Estimates from a network trained on simulations for possibly hypothetical materials (not calculations).

## MnMgO3 (Ibca, no. 73)
ML-r2SCAN+U results
density: 4.15 g/cm³

## CaPdGe3 (I4mm, no. 107)
ML-DFT (r2SCAN) results
density: 6.15 g/cm³